Properties predicted by machine learning for known or invented materials

We ran ML-r²SCAN shifted to the HSE06 gap on Sr4Zr3CO12 (P-1, triclinic) and found that its direct-transition absorption onset at α = 10 × 10⁴ cm⁻¹ is 5.9 eV.
When Rb6NaAg2Mo3F18 (R-3m, rhombohedral) is calculated with ML-r²SCAN+U shifted to the HSE06 gap, the predicted optical absorption onset relative to Eg is 1.41 eV.
We ran ML-r2SCAN on K2Ba2MgSn3Au4Se8 (P-421m) and found that its crystal density is 6.1 g/cc.
When KTlSiO4 (Pnma, orthorhombic) is calculated with ML-r2SCAN, the crystal density is 5.4 g/cc.
When Mg4Sb2Pd7 (Pmma) is calculated with ML-r2SCAN, the reflectance at a wavelength of 450 nm is 48 %.
When a NbS/AlGaN2(10-10) Schottky junction is calculated with ML-r²SCAN with HSE06 band edges (remark: this method failed a lab check), the p-type SBH is 2.6 eV.
When Sc4Ti3WO8 (Pmmn, orthorhombic) is calculated with ML-r2SCAN, the crystal density is 5.7 g/cc.
When Ca2PtCu3Sb4 (P-4m2, tetragonal) is calculated with ML-r2SCAN, the reflectivity at the bottom of the spectral dip is 38 %.
We ran ML-r²SCAN with HSE06 band edges on substitutional vanadium on the Nb site in Ba2LuNbS6 (Fm-3m, cubic) (in the growth limit that most favours this defect) (remark: further charges may be stable) and found that its defect formation energy at the valence band maximum (q = -1) is 1.5 eV.
When ScPd6Zn5 (Cmmm, orthorhombic) is calculated with ML-r2SCAN, the real permittivity ε′ at 633 nm is -3.
When Ba3AlP3 (P63/m, hexagonal) is calculated with ML-r2SCAN, the highest LO phonon frequency at Γ is 426 cm⁻¹.
We ran ML-r2SCAN on Y2NiO6 (P212121, orthorhombic) and found that its saturation magnetization is 0.02 T.
We ran ML-r²SCAN+rVV10 on MgTcBr6 (P-31m) and found that its F_vib including zero-point energy at 600 K is -199 meV per atom.
We ran ML-r²SCAN+rVV10 on SbAsTe3 (P-31m, trigonal) and found that its bulk modulus B is 29 GPa.
When a NdSe2(100) [P21/c]/Ag3PS4(100) [Pmn21] junction is calculated with ML-r²SCAN+rVV10 with HSE06 band edges (remark: 4f levels left out), the conduction band offset of NdSe2 with respect to Ag3PS4 is -1.2 eV.
When C7H12ClCuN5O6 (P-1) is calculated with ML-r²SCAN+rVV10, the electron density-of-states effective mass is 15 m0.
When LiCuCrF6 (C2/c, monoclinic) (temperature: 300 K) is calculated with ML-r²SCAN+U, the four-phonon scattering as a percentage of all scattering of heat-carrying phonons is 12.
We ran ML-r²SCAN+U on LiMnTiF6 (P321, trigonal) and found that its ω_max is 608 cm⁻¹.
When Mg2MnCuO8 (P21/c, monoclinic) (temperature: 300 K) is calculated with ML-r2SCAN, the phonon thermal conductivity κph in grains of size 100 nm is 7 W/mK.
When CaYbReB8 (Pbam, orthorhombic) is calculated with ML-r2SCAN, the resistivity–mean free path product (ρλ) is 41 ×10⁻¹⁶ Ω m².
We ran ML-r2SCAN on Ni3La3Te8 (R-3m, rhombohedral) and found that its reflectance at a wavelength of 450 nm is 36 %.
We ran ML-r²SCAN shifted to the HSE06 gap on BaThNb2O8 (I-4m2, tetragonal) and found that its Abbe number is 36.
When ErCrSnO6 (P42nm) (at 300 K) is calculated with ML-r²SCAN+U, the τ_median of heat-conducting phonons is 7 ps.
When RbMg2BiTe (Pnma, orthorhombic) is calculated with ML-r²SCAN+rVV10 shifted to the HSE06 gap, the direct-transition absorption onset at α = 1 × 10⁴ cm⁻¹ is 1.7 eV.